Machine-learning estimates, not calculations

compound & method & remark & work of separation [J/m²] \\
\hline
ScRh$_{3}$ (111) on top of ErAuSn (110) & ML-predicted r2SCAN+rVV10 & this method failed a lab check: work of separation & 3.3 \\
P63/mmc Re(10-10) on P-3m1 TiSe2(0001) & ML-predicted r2SCAN+rVV10 & - & 1.7 \\
NbIr$_{3}$ (110) on top of TaSi$_{2}$ (10$\bar{1}$0) & ML-predicted r2SCAN+rVV10 & - & 5.8 \\
Au (100) on top of LiTa$_{3}$O$_{8}$ (110) & ML-predicted r2SCAN+rVV10 & this method failed a lab check: work of separation & 0.4 \\
Yb (111) on top of ScAlO$_{3}$ (110) & ML-predicted r2SCAN+rVV10 & this method failed a lab check: work of separation & 1.5 \\
RbTmS$_{2}$ (10$\bar{1}$1) on top of IrSb$_{3}$ (110) & ML-predicted r2SCAN+rVV10 & - & 1 \\
Nb$_{3}$Sn (110) on top of ScSi (010) & ML-predicted r2SCAN+rVV10 & - & 2.8 \\
C2/c SrGa4O7(001) on Pm-3m Ca3SnO(110) & ML-predicted r2SCAN+rVV10 & - & 2 \\
Li$_{2}$Te (111) on top of AlP (100) & ML-predicted r2SCAN+rVV10 & - & 0.8 \\
Ta$_{2}$Se (001) on top of MgCu$_{2}$ (111) & ML-predicted r2SCAN+rVV10 & - & 1 \\
Nb$_{5}$Se$_{4}$ (100) on top of Nb$_{5}$N$_{6}$ (10$\bar{1}$0) & ML-predicted r2SCAN+rVV10 & - & 1.4 \\
P6/mmm FeSn(0001) on Pm-3m SrTiO3(100) & ML-predicted r2SCAN+rVV10 & this method failed a lab check: work of separation & 1.5 \\
TaSb$_{2}$ (10$\bar{1}$) on top of LaZn$_{5}$ (11$\bar{2}$1) & ML-predicted r2SCAN+rVV10 & - & 1.6 \\
P6/mmm TaB2(10-11) on P6/mmm TiB2(0001) & ML-predicted r2SCAN+rVV10 & - & 5.5 \\
B$_{6}$As (10$\bar{1}$1) on top of cubic ZnS (110) & ML-predicted r2SCAN+rVV10 & - & 2 \\
Cmcm ScGe2(010) on P-6m2 WN(0001) & ML-predicted r2SCAN+rVV10 & - & 4.5 \\
P-421c Pd4Se(100) on I4/mmm Pt2Si(112) & ML-predicted r2SCAN+rVV10 & - & 3.4 \\
TaNi$_{2}$ (001) on top of TiC (100) & ML-predicted r2SCAN+rVV10 & - & 4.4 \\
ZrRu (100) on top of CuInSe$_{2}$ (110) & ML-predicted r2SCAN+rVV10 & this method failed a lab check: work of separation & 2.6 \\
Bi (0001) on top of TlBr (110) & ML-predicted r2SCAN+rVV10 & this method failed a lab check: work of separation & 0.3 \\
ZrNi$_{3}$ (10$\bar{1}$0) on top of Co$_{2}$FeSi (110) & ML-predicted r2SCAN+rVV10 & - & 4.4 \\
Ta$_{3}$Al$_{2}$C (100) on top of Mo$_{3}$Te$_{4}$ (10$\bar{1}$1) & ML-predicted r2SCAN+rVV10 & - & 2.4 \\
ZrRu (111) on top of MgI$_{2}$ (01$\bar{1}$1) & ML-predicted r2SCAN+rVV10 & this method failed a lab check: work of separation & 1.6 \\
TiO (201) on top of Co$_{2}$MnSi (110) & ML-predicted r2SCAN+rVV10 & - & 2.9 \\
PbSe (111) on top of PbF$_{2}$ (111) & ML-predicted r2SCAN+rVV10 & - & 0.3 \\
Fd-3m Bi2Ir2O7(111) on R-3m Bi2Te2S(0001) & ML-predicted r2SCAN+rVV10 & this method failed a lab check: work of separation & 0.7 \\
I4/mcm Cr5B3(001) on Pa-3 FeS2(100) & ML-predicted r2SCAN+rVV10 & this method failed a lab check: work of separation & 4 \\
cubic C (100) on top of LiTa$_{3}$O$_{8}$ (110) & ML-predicted r2SCAN+rVV10 & - & 1.3 \\
Pm-3m TbMg(100) on I4/mmm Dy2O2Te(102) & ML-predicted r2SCAN+rVV10 & this method failed a lab check: work of separation & 1.7 \\
TiSi$_{2}$ (001) (Cmcm) on top of Ta$_{4}$N$_{5}$ (001) & ML-predicted r2SCAN+rVV10 & - & 2.1 \\
Ag$_{2}$F (01$\bar{1}$1) on top of RbLaO$_{2}$ (0001) & ML-predicted r2SCAN+rVV10 & this method failed a lab check: work of separation & 0.5 \\
Zr$_{5}$Al$_{3}$C (0001) on top of RbLuSe$_{2}$ (0001) & ML-predicted r2SCAN+rVV10 & this method failed a lab check: work of separation & 0.6 \\